Estimated by a model fitted to DFT

## polar orthorhombic HfO2, nearest-neighbour configuration of substitutional Sc on the Hf site and the As-on-O substitution
surrogate HSE06 results
remark: shallow levels aren't counted
E(0/-2) − E_VBM: 2.81 eV

## ZrSiO4 (I41/amd), interstitial C atom carrying total charge 0, zircon-type
ML-HSE06 results
diffusion barrier: 1.72 eV

## bixbyite Y2O3, +1 state of the Bi interstitial
ML-r2SCAN results
long-range migration barrier: 1.14 eV

## germanium, complex of an In_Ge substitution and Zn on the Ge site
estimated HSE06 results
remark: shallow levels aren't counted
charge transition level (-2/-3) below the conduction band minimum: 0.14 eV

## sphalerite ZnSe, extra O atom between lattice sites and the V_Se defect side by side
ML-estimated HSE06 results
remark: shallow levels aren't counted
ε(+2/0) referenced to the valence band edge: 1.22 eV

## orthorhombic Si2N2O, Te on the O sublattice as a nearest neighbour of the Mo_Si substitutional defect
ML-estimated HSE06 results
remark: shallow levels aren't counted
transition level below conduction band (-1/-2): 0.8 eV

## 4H-SiC, O_C-S_Si complex
ML-HSE06 results
remark: shallow levels aren't counted
charge transition level (+2/+1) below the conduction band minimum: 1.08 eV

## WSe2 (P63/mmc), migration of interstitial Cr, bulk 2H, charge +1
ML-r2SCAN results
energy barrier for diffusion (excluding formation): 0.92 eV

## cubic diamond (C), S in place of one C atom beside Pt in place of one C atom
surrogate HSE06 results
binding energy for E_F pinned at mid-gap: 3.67 eV

## fluorite CeO2, substitutional Al on the Ce sublattice beside Al substituting for Ce
ML-estimated HSE06 results
complex binding energy for total charge +2: 1.54 eV

## sphalerite ZnTe, Hf on Zn's site next to P on Te's site
estimated HSE06 results
binding energy when E_F lies at the conduction band's bottom: 0.29 eV

## cubic BAs, nearest-neighbor pair of an O interstitial and Na on the B site
surrogate HSE06 results
energy released by the reaction Na_B(-1) + O_i(0) → Na_B–O_i(-1): 0.77 eV

## wurtzite GaN (P63mc), empty Ga lattice site immediately neighbouring substitutional Hf on the Ga site
ML-predicted HSE06 results
remark: shallow levels aren't counted
-1/-2 level, VBM-referenced: 1.83 eV

## YOF (R-3m), Sb hopping via vacancies, rhombohedral, on Y's site, paired with a vacancy of Y, charge -1
ML-predicted r2SCAN results
rate-limiting migration barrier: 3.34 eV

## zinc-blende CdTe, -2 state of Te-site O with an adjacent Te vacancy
surrogate HSE06 results
migration barrier: 1.83 eV

## tetragonal SrTiO3, one Si atom in place of a host Sr atom adjacent to a vacancy left by a missing Ti atom
ML-HSE06 results
binding energy when E_F lies at the host's own trapped hole's level: 0.46 eV

## MgO (Fm-3m), Te in interstitial configuration in charge state +2, rock-salt
ML-predicted r2SCAN results
rate-limiting migration barrier: 1.22 eV

## CoSi2 (Fm-3m), Fe_Si–V_Si pair, fluorite-type
surrogate r2SCAN results
diffusion barrier: 1.8 eV

## zinc-blende GaAs (F-43m), nearest-neighbor pair of an iron interstitial and substitutional silicon on the gallium sublattice
surrogate HSE06 results
remark: shallow levels aren't counted
+2/+1 thermodynamic level (from VBM): 0.37 eV

## α-Al2O3 (R-3c), one Fe atom in place of a host Al atom paired with the Fe_Al substitutional defect at nearest-neighbour distance
ML-estimated HSE06 results
remark: shallow levels aren't counted
(-1/-2) level measured from the valence band maximum: 4.77 eV

## silicon, Co_Si-Na_i complex
ML-estimated HSE06 results
remark: shallow levels aren't counted
location of ε(+1/0) above the valence band edge: 0.39 eV

## ZrO2, Be on the Zr site paired with a Zr vacancy carrying total charge -6, tetragonal
ML-predicted HSE06 results
rate-limiting migration barrier: 2.28 eV

## β-Ga2O3, lithium atom at an interstitial site beside titanium replacing a gallium atom
ML-estimated HSE06 results
binding energy of the neutral pair: 0.03 eV

## α-quartz SiO2, complex of an As atom occupying an O site and Mg substituting for Si
ML-predicted HSE06 results
binding energy (positive if they attract) (between neutral defects): 5.26 eV

## rhombohedral LaAlO3, Pt_i carrying total charge 0
ML-predicted HSE06 results
energy barrier for diffusion (excluding formation): 1.41 eV

## h-BN (P63/mmc), one C atom in place of a host B atom next to the Ge-on-B substitution
ML-HSE06 results
binding energy for C_B(+1) + Ge_B(-1) → C_B–Ge_B(0): 1.7 eV

## In2O3 (Ia-3), Nb hopping via vacancies, bixbyite, on In's site, paired with a vacancy of In, charge -3
estimated HSE06 results
long-range migration barrier: 2.82 eV

## w-AlN, Be-on-Al substitution next to the Cl interstitial
ML-estimated HSE06 results
remark: shallow levels aren't counted
ε(+1/0) referenced to the valence band edge: 0.49 eV

## wurtzite ZnO (P63mc), complex of interstitial H and a N interstitial
ML-predicted HSE06 results
remark: shallow levels aren't counted
thermodynamic +2/+1 level above the valence band: 0.34 eV

## zinc-blende SiGe (F-43m), As on Si's site next to Mg on Si's site, an ordered alloy
surrogate HSE06 results
remark: shallow levels aren't counted
transition level above valence band (0/-1): 0.1 eV

## HfZrO4 (Pc), single Fe atom replacing Zr next to the Ta-on-Hf substitution, an ordered alloy
estimated HSE06 results
remark: shallow levels aren't counted
position of the 0/-1 level above the VBM: 3.03 eV

## rutile TiO2, single H interstitial in the first coordination shell of a single Ni interstitial
ML-estimated HSE06 results
remark: shallow levels aren't counted
E(+3/+2) − E_VBM: 1.8 eV